According to an ML model of the study of adsorption in HSE06+D4 (starting from r²SCAN's structures), the (010) I5 Nd3 O5 Pr2 surface [Cc] has an energy of adsorption of CO from the D4-corrected HSE06 hybrid functional of -0.56 eV. According to an ML model of the study of adsorption in HSE06+D4 (starting from r²SCAN+rVV10's structures), the (210) Ag13 Ga5 surface [Pm] has a S adsorption energy (HSE06+D4) of -0.98 eV. At the ML-BEEF-vdW, on RPBE's structures level, the (100) surface of La3YMg [C2/m] shows an O adsorption energy (BEEF-vdW) of -3.27 eV. At the ML model of the study of adsorption in HSE06+D4 (starting from r²SCAN's structures) level, the (0001) C2 Eu2 Pt1 surface [P-3m1] shows an energy of adsorption of OH from the D4-corrected HSE06 hybrid functional of -1.27 eV. At the ML-RPBE level, the (101) As4 O1 S1 Sn6 surface [P1] shows an adsorption energy of atomic hydrogen at the GGA-RPBE level of -0.38 eV. According to an ML model of the study of adsorption in HSE06+D4 (starting from r²SCAN's structures), the (221) Ir1 La8 Rh5 surface [P2/m] has a H adsorption energy (HSE06+D4) of -0.88 eV. At the ML-RPBE level, the (111) Al3 Cu1 surface [Pm-3m] shows an E_ads of OH (RPBE) of -0.94 eV. At the ML-DFT-r2SCAN level, the (001) Bi1 Co2 Lu3 surface [P4/mmm] shows a r²SCAN adsorption energy of H2O of -0.74 eV. At the ML model of the study of adsorption in HSE06 (starting from r²SCAN's structures) level, the (171) surface of AcInGe [Cmcm] shows a H adsorption energy (HSE06) of -0.24 eV. According to ML-DFT-r2SCAN, the (10-10) Ga1 O1 Ti2 surface [P63/mmc] has a fluorine adsorption energy calculated with the r²SCAN functional of -2.07 eV. At the ML-DFT-r2SCAN level, the (001) Au5 Ga1 Mg4 surface [P4/mmm] shows a fluorine adsorption energy calculated with the r²SCAN functional of -1.27 eV. At the ML-RPBE level, the (110) surface of CeIr2Cu2P [P4/mmm] shows an adsorption energy of atomic hydrogen at the GGA-RPBE level of -0.68 eV. According to an ML model of the study of adsorption in HSE06 (starting from r²SCAN's structures), the (102) Al3 Ba2 Zn7 surface [I41/acd] has an OH adsorption energy (HSE06) of -1.46 eV. At the ML-RPBE level, the (11-20) Ba1 Pd1 Pt1 Sn1 surface [R3m] shows an E_ads of OH (RPBE) of -0.80 eV. According to ML-DFT-r2SCAN, the (001) Al1 Se2 Sn3 Te2 Zr4 surface [P21/m] has a fluorine adsorption energy calculated with the r²SCAN functional of -1.07 eV. At the ML-RPBE level, the (0001) Ge1 La3 Li3 Ni2 surface [P-62m] shows an adsorption energy of atomic chlorine at the GGA-RPBE level of -2.66 eV. At the ML model of the study of adsorption in HSE06+D4 (starting from r²SCAN's structures) level, the (100) Dy2 Ge6 Pd1 surface [Cmce] shows a S adsorption energy (HSE06+D4) of -2.08 eV. At the ML model of the study of adsorption in HSE06+D4 (starting from r²SCAN's structures) level, the (110) Co1 Ni1 P2 surface [P4/mmm] shows a F adsorption energy (HSE06+D4) of -0.37 eV. At the ML-RPBE level, the (111) Ni1 Pa1 Rh1 Sn2 surface [P4/nmm] shows an adsorption energy of atomic carbon at the GGA-RPBE level of 2.35 eV. According to ML-BEEF-vdW, on RPBE's structures, the (210) Pd1 Sb1 Ti6 surface [Pm-3] has a BEEF-vdW adsorption energy of CO of -2.94 eV. According to ML-RPBE, the (102) surface of Sr2CuAl7 [P4mm] has an E_ads of COOH (RPBE) of -1.26 eV. At the ML-RPBE level, the (0001) Co1 Mo2 Si6 surface [P6222] shows an E_ads of OH (RPBE) of -0.59 eV. According to ML-DFT-r2SCAN, the (110) surface of ZrVN2 [P4/mmm] has a hydrogen adsorption energy calculated with the r²SCAN functional of 0.03 eV. At the ML-BEEF-vdW, on RPBE's structures level, the (101) Mn1 Zn1 surface [P4/mmm] shows a BEEF-vdW adsorption energy of COOH of -0.75 eV. According to ML-RPBE, the (111) Au2 Ru1 Zr1 surface [P4/mmm] has an E_ads of OH (RPBE) of -0.75 eV. According to ML-RPBE, the (110) Pt3 Si4 Zr3 surface [I-43d] has an adsorption energy of atomic oxygen at the GGA-RPBE level of -1.89 eV. At the ML-RPBE level, the (331) As1 Mg1 Na1 surface [F-43m] shows an adsorption energy of atomic hydrogen at the GGA-RPBE level of 0.82 eV. At the ML model of the study of adsorption in HSE06 (starting from r²SCAN's structures) level, the (100) Ga2 Ru1 surface [P21/c] shows a CO adsorption energy (HSE06) of -1.64 eV. At the ML model of the study of adsorption in HSE06 (starting from r²SCAN's structures) level, the (10-12) surface of TiFe2 [P63/mmc] shows a H adsorption energy (HSE06) of -0.95 eV. At the ML model of the study of adsorption in HSE06+D4 (starting from r²SCAN's structures) level, the (001) Ba2 O4 Sr1 surface [P4/nmm] shows a H adsorption energy (HSE06+D4) of -0.15 eV. At the ML-RPBE level, the (010) surface of ZrGaSn [Cmcm] shows an adsorption energy of atomic sulfur at the GGA-RPBE level of -1.07 eV. At the ML-BEEF-vdW, on RPBE's structures level, the (110) Heusler CeAg2In surface shows a BEEF-vdW adsorption energy of OOH of 1.91 eV.